Neural-network predictions for real and hypothetical materials (not simulated directly):

We ran ML-r²SCAN on amorphous Nb41Ba28Sn25Zr6 oxide (remark: a learned potential made the glass) and found that its static relative permittivity ε$_{r}$ is 16.1.
When amorphous Si52Hf48 oxynitride with 23% N is calculated with ML-r²SCAN (remark: a learned potential made the glass), the static relative permittivity ε$_{r}$ is 11.2.
When amorphous 29.1P$_{2}$O$_{5}$–50.7SiO$_{2}$–17.2Na$_{2}$O–3La$_{2}$O$_{3}$ (mol%) is calculated with ML-r²SCAN (remark: a learned potential made the glass), the static relative permittivity ε$_{r}$ is 5.44.
We ran ML-r²SCAN on amorphous 35.6La$_{2}$O$_{3}$–48.5PbO–15.9Al$_{2}$O$_{3}$ (mol%) (remark: a learned potential made the glass) and found that its static relative permittivity ε$_{r}$ is 20.1.
When amorphous Hf82Al12Ta6 oxide is calculated with ML-r²SCAN (remark: a learned potential made the glass), the static relative permittivity ε$_{r}$ is 18.2.
When a-Al$_{0.56}$Y$_{0.44}$O$_{0.158}$N$_{0.895}$ is calculated with ML-r²SCAN (remark: a learned potential made the glass), the static relative permittivity ε$_{r}$ is 15.9.
When amorphous Zr55Bi31Ti14 oxide is calculated with ML-r²SCAN (remark: a learned potential made the glass), the static relative permittivity ε$_{r}$ is 25.6.
We ran ML-r²SCAN on a-Ge$_{47}$As$_{24}$S$_{29}$ (remark: a learned potential made the glass) and found that its static relative permittivity ε$_{r}$ is 19.5.